Surrogate-model predictions

surrogate HSE06 predicts that Pd on Si's site next to vanadium (V, which isn't a vacancy) on Si's site in diamond cubic Si [Fd-3m] has a pair binding energy for (Pd(Si)–vanadium(Si))[+] formed from Pd(Si)[0] + vanadium(Si)[+] (isolated defects minus complex) of 0.9 eV.

ML-estimated HSE06 predicts that indium-site iron neighboring lithium in an interstitial position in zinc-blende indium(III) phosphide has a pair binding energy for EF at the CBM (isolated defects minus complex) of 0.49 eV.

ML-estimated HSE06 gives Zn on B's site next to a vacancy of B in BN [F-43m] a pair binding energy for (Zn(B)–Vac(B))[3−] formed from Zn(B)[−] + Vac(B)[2−] (isolated defects minus complex) of -0.48 eV.

ML-HSE06 gives zirconium-site indium neighboring sodium in an interstitial position in monoclinic zirconium dioxide [P21/c] a pair binding energy for (In(Zr)–Na(i))[2−] formed from In(Zr)[−] + Na(i)[−] (isolated defects minus complex) of 0.35 eV.

ML-predicted HSE06 predicts that calcium-site gallium neighboring calcium-site yttrium in fluorite calcium fluoride has a pair binding energy for neutral defects (isolated defects minus complex) of 2.53 eV.

surrogate HSE06 gives selenium-site gallium neighboring hydrogen in an interstitial position in 2H-tungsten diselenide [P63/mmc] a pair binding energy for EF at the CBM (isolated defects minus complex) of 1.22 eV.

surrogate HSE06 gives a substitutional magnesium impurity neighboring chromium in an interstitial position in diamond-cubic germanium [Fd-3m] a pair binding energy for (Mg(Ge)–Cr(i))[0] formed from Mg(Ge)[2−] + Cr(i)[2+] (isolated defects minus complex) of 1.54 eV.

ML-predicted HSE06 predicts that oxygen-site carbon neighboring oxygen-site phosphorus in zincite (zinc(II) oxide) has a pair binding energy for (C(O)–P(O))[3+] formed from C(O)[2+] + P(O)[+] (isolated defects minus complex) of 2.3 eV.

surrogate HSE06 gives hafnium-site beryllium neighboring silicon-site antimony in hafnium orthosilicate [I41/amd] a pair binding energy for neutral defects (isolated defects minus complex) of 5.41 eV.

surrogate HSE06 predicts that hafnium-site lutetium neighboring oxygen-site phosphorus in baddeleyite-type hafnia has a pair binding energy for (Lu(Hf)–P(O))[2+] formed from Lu(Hf)[−] + P(O)[3+] (isolated defects minus complex) of 1.04 eV.

surrogate HSE06 predicts that oxygen-site carbon neighboring silicon-site zirconium in sinoite (disilicon dinitride oxide) has a pair binding energy for neutral defects (isolated defects minus complex) of -0.27 eV.

ML-predicted HSE06 predicts that sulfur-site selenium neighboring molybdenum-site silicon in 2H-molybdenum disulphide has a pair binding energy for neutral defects (isolated defects minus complex) of -0.02 eV.

ML-HSE06 gives silicon-site germanium neighboring silicon-site rhenium in quartz (silicon dioxide) [P3221] a pair binding energy for neutral defects (isolated defects minus complex) of 0.13 eV.

ML-predicted HSE06 gives fluorine in an interstitial position neighboring nickel in an interstitial position in 4H-silicon carbide a pair binding energy for (F(i)–Ni(i))[0] formed from F(i)[−] + Ni(i)[+] (isolated defects minus complex) of 1.03 eV.

estimated HSE06 gives indium-site calcium neighboring indium-site calcium in c-indium(III) oxide a pair binding energy for neutral defects (isolated defects minus complex) of 0.9 eV.

surrogate HSE06 gives hafnium-site beryllium neighboring hafnium-site titanium in HZO [Pc] (chemically ordered alloy) a pair binding energy for (Be(Hf)–Ti(Hf))[4−] formed from Be(Hf)[2−] + Ti(Hf)[2−] (isolated defects minus complex) of -0.35 eV.

ML-estimated HSE06 gives aluminum-site magnesium neighboring aluminum-site phosphorus in w-aluminum nitride a pair binding energy for (Mg(Al)–P(Al))[+] formed from Mg(Al)[−] + P(Al)[2+] (isolated defects minus complex) of 1.22 eV.

estimated HSE06 gives magnesium-site rhenium neighboring iron in an interstitial position in magnesia [Fm-3m] a pair binding energy for neutral defects (isolated defects minus complex) of 0.9 eV.

ML-HSE06 predicts that Al on Ti's site next to Zr on Ti's site in rutile TiO2 [P42/mnm] has a pair binding energy for (Al(Ti)–Zr(Ti))[−] formed from Al(Ti)[−] + Zr(Ti)[0] (isolated defects minus complex) of -0.05 eV.

surrogate HSE06 predicts that Ni on Zn's site next to Sn on Zn's site in zinc-blende ZnSe [F-43m] has a pair binding energy for (Ni(Zn)–Sn(Zn))[0] formed from Ni(Zn)[0] + Sn(Zn)[0] (isolated defects minus complex) of 0.52 eV.

ML-estimated HSE06 gives scandium-site boron neighboring oxygen-site selenium in C-type scandia a pair binding energy for (B(Sc)–Se(O))[2−] formed from B(Sc)[2−] + Se(O)[0] (isolated defects minus complex) of 1.65 eV.

ML-HSE06 gives gallium-site germanium neighboring gallium-site zirconium in wurtzite gallium(III) nitride a pair binding energy for (Ge(Ga)–Zr(Ga))[+] formed from Ge(Ga)[+] + Zr(Ga)[+] + e⁻ (isolated defects minus complex) of -0.38 eV.

surrogate HSE06 predicts that germanium-site molybdenum neighboring germanium-site niobium in rutile germania [P42/mnm] has a pair binding energy for (Mo(Ge)–Nb(Ge))[3+] formed from Mo(Ge)[2+] + Nb(Ge)[+] (isolated defects minus complex) of -0.48 eV.

surrogate HSE06 gives lanthanum-site zinc neighboring carbon in an interstitial position in hexagonal lanthana [P-3m1] a pair binding energy for neutral defects (isolated defects minus complex) of 3.43 eV.

surrogate HSE06 predicts that Cl on O's site next to a vacancy of Y in cubic Y2O3 [Ia-3] has a pair binding energy for (Cl(O)–Vac(Y))[0] formed from Cl(O)[+] + Vac(Y)[−] (isolated defects minus complex) of 3.05 eV.

estimated HSE06 predicts that La on In's site next to Sc on Zn's site in InGaZnO4 [P2/m] (an ordered alloy) has a pair binding energy for EF at the CBM (isolated defects minus complex) of 0.09 eV.

ML-estimated HSE06 predicts that a substitutional bismuth impurity neighboring a substitutional platinum impurity in diamond (carbon) has a pair binding energy for (Bi(C)–Pt(C))[−] formed from Bi(C)[0] + Pt(C)[−] (isolated defects minus complex) of 3.94 eV.

ML-estimated HSE06 gives Mn on Si's site next to O on N's site in β-Si3N4 [P63/m] a pair binding energy for EF at the CBM (isolated defects minus complex) of -1.26 eV.

ML-HSE06 predicts that copper-site barium neighboring hydrogen in an interstitial position in cuprite (copper(I) oxide) has a pair binding energy for (Ba(Cu)–H(i))[2+] formed from Ba(Cu)[+] + H(i)[+] (isolated defects minus complex) of -0.13 eV.

ML-HSE06 gives Cl on O's site next to Li on Ce's site in ceria (CeO2) [Fm-3m] a pair binding energy for (Cl(O)–Li(Ce))[2+] formed from Cl(O)[+] + Li(Ce)[+] (isolated defects minus complex) of 1.83 eV.

ML-HSE06 gives Al on Ge's site next to P on Si's site in zinc-blende SiGe [F-43m] (an ordered alloy) a pair binding energy for EF at midgap (isolated defects minus complex) of 0.68 eV.

ML-HSE06 predicts that tellurium-site fluorine neighboring tellurium-site iodine in sphalerite-type cadmium telluride has a pair binding energy for (F(Te)–I(Te))[2+] formed from F(Te)[+] + I(Te)[+] (isolated defects minus complex) of -0.02 eV.